# Output of a DFT surrogate

formula  method  remark  interfacial work of separation [J m-2]
Ca(001) on Sn-ended CaSnO3(010) (orthorhombic perovskite structure)  ML-r2SCAN+rVV10  this method failed a lab check  3.25
Sr-ended cubic perovskite-structured SrVO3(001) with a Rh(001) overlayer  ML-r2SCAN+rVV10  this method failed a lab check  1.47